# Predictions of a model fitted to DFT (not first-principles results)

## bcc elemental tantalum, dilute W impurity
ML-r2SCAN results
heat of solution from its element: -0.17 eV